Estimated by a model fitted to DFT

- interface between Ir(111) and GaN(11−20): surrogate r²SCAN+rVV10 (remark: this method failed its lab check) interface separation energy 2.23 J/m2
- interface between Ag(001) and LaPO4(001): surrogate r²SCAN+rVV10 (remark: this method failed a lab check: a work of adhesion's change between two substrates) interface separation energy 0.64 J/m2
- PtP2(110) (Pa-3) on BiInO3(100) (Pna21): surrogate r²SCAN+rVV10 work of separation per unit area 1.42 J/m2
- Ti5Te4(100) (I4/m) on CuGaS2(110) (I-42d): surrogate r²SCAN+rVV10 (remark: this method failed a lab check: work of separation) work of separation per unit area 0.63 J/m2
- Fm-3m Co2FeAl(111) on P63/mmc WSe2(0001): surrogate r²SCAN+rVV10 (remark: this method failed a lab check: work of separation) work of separation per unit area 0.95 J/m2
- Ti2AlC(0001) (P63/mmc) on PtGe2(101) (Pnnm): surrogate r²SCAN+rVV10 work of separation per unit area 4.03 J/m2
- ScTe(10-10) (P63/mmc) on BiSe2(10-1) (C2/m): surrogate r²SCAN+rVV10 (remark: this method failed a lab check: work of separation) work of separation per unit area 1.39 J/m2
- Zr5Si3(10-10) (P63/mcm) on LaTaO4(100) (P21/c): surrogate r²SCAN+rVV10 (remark: this method failed a lab check: work of separation) work of separation per unit area 2.04 J/m2
- Cr3C2(001) (Pnma) on ZrRh3(110) (Pm-3m): surrogate r²SCAN+rVV10 work of separation per unit area 4.71 J/m2
- NiTe2(0001) (P-3m1) on Nb3B4(001) (Immm): surrogate r²SCAN+rVV10 work of separation per unit area 2.61 J/m2
- Y3TaO7(010) (C2221) on BN(100) (F-43m): surrogate r²SCAN+rVV10 work of separation per unit area 2.8 J/m2
- P-6m2 TaN(10-10) on Pm-3m RuAl(111): surrogate r²SCAN+rVV10 work of separation per unit area 3.08 J/m2
- Sb(0001) on VN(110) (rock salt structure): surrogate r²SCAN+rVV10 (remark: this method has passed no lab check, and failed one on pairs that react) interface separation energy 1.26 J/m2
- P63/mmc NiAs(10-11) on Pm-3m NbO(100): surrogate r²SCAN+rVV10 work of separation per unit area 3.37 J/m2
- TiO(001) (C2/m) on ZnO(11-20) (P63mc): surrogate r²SCAN+rVV10 (remark: this method failed a lab check: work of separation) work of separation per unit area 2.37 J/m2
- Ni3P(110) (I-4) on PrMg2(110) (Fd-3m): surrogate r²SCAN+rVV10 work of separation per unit area 2.79 J/m2
- I4/mcm Ni2B(211) on Pmmn Cu3Ge(001): surrogate r²SCAN+rVV10 work of separation per unit area 3.07 J/m2
- AuSn4(001) (Ccce) on Au(111) (Fm-3m): surrogate r²SCAN+rVV10 work of separation per unit area 1.48 J/m2
- Cu2CdSiSe4(010) (Pmn21) on Cu2HgSiSe4(010) (Pmn21): surrogate r²SCAN+rVV10 work of separation per unit area 0.51 J/m2
- TaSi2(10-11) (P6422) on TiSi2(021) (Cmcm): surrogate r²SCAN+rVV10 work of separation per unit area 2.95 J/m2
- WC(10-10) (P-6m2) on Ba3Nb2O8(01-12) (R-3m): surrogate r²SCAN+rVV10 (remark: this method failed a lab check: work of separation) work of separation per unit area 0.78 J/m2
- NbP(001) (I41md) on RbNdSe2(10-11) (R-3m): surrogate r²SCAN+rVV10 (remark: this method failed a lab check: work of separation) work of separation per unit area 1.27 J/m2
- PrMg(100) (Pm-3m) on Pd2B(010) (Pnnm): surrogate r²SCAN+rVV10 work of separation per unit area 3.12 J/m2
- ZrSiS(001) (P4/nmm) on BaAu2P4(001) (Fddd): surrogate r²SCAN+rVV10 (remark: this method failed a lab check: work of separation) work of separation per unit area 0.46 J/m2